Typical ML-estimated elastic constant c33 of Rb$_3$Ni$_3$H$_2$Br$_{11}$: 19 GPa